# Output of a DFT surrogate

| Crystal | Space group | System | Method | Remark | Result |
|---|---|---|---|---|---|
| SrMg2VAg2Au2(103) | P4/nmm | - | ML-r2SCAN | - | specific surface energy 0.88 J m⁻² |
| Fe4NbSe8 | R-3m | - | ML-HSE06 | - | predicted E_g 0.00 eV |
| BaAuGeTe3 | P21/m | - | ML-r2SCAN+rVV10 | - | modulus of rigidity 15.4 GPa |
| Bi2Fe2O5 | Ima2 | - | ML-r2SCAN+U and HSE06 | - | static k value 34.0 |
| AgBS2O8 | P4/ncc | - | ML-r2SCAN | - | mean κ_lat at 300 K with no phonon–isotope scattering (r2SCAN phonon BTE) 1.28 W/(m K) |
| HfSnO4 | P2/c | temperature: 300 | ML-r2SCAN | - | mean κ_lat at 300 K with no phonon–isotope scattering (r2SCAN phonon BTE) 15.1 W/(m K) |
| Ba3CaCd4O8 | R3m | - | ML-DD-RSH-CAM with spin-orbit coupling | - | predicted E_g 3.61 eV |
| Ni(001) deposited on Si-terminated La2SiO5(010) (X1 oxyorthosilicate type) | - | - | ML-r2SCAN+rVV10 with HSE06 band edges | - | n-type SBH 2.30 eV |
| La6MgCu2 | Immm | - | ML-r2SCAN | - | predicted E_g 0.00 eV |
| MnFe3In4O12 | C2/c | - | ML-HSE06 | - | predicted E_g 2.65 eV |
| amorphous 63.4BaO–24.2Nb2O5–12.4SnO2 (mol%) | - | - | ML-r2SCAN with HSE06's shift | a learned potential made the glass; this method failed a lab check | predicted optical gap E_opt from Tauc extrapolation 4.85 eV |
| hexagonal Sr3GaN3(0001)/orthorhombic Ag2SO4(011) heterojunction | - | - | ML-r2SCAN+rVV10 with HSE06 band edges | - | valence band step from Ag2SO4 to Sr3GaN3 1.49 eV |